Estimates for ideal, clean interfaces

According to ML-predicted r2SCAN+rVV10, TiSi2 (010) [Fddd] grown on cubic LuPd (100) has an interfacial work of separation of 2.95 J/m².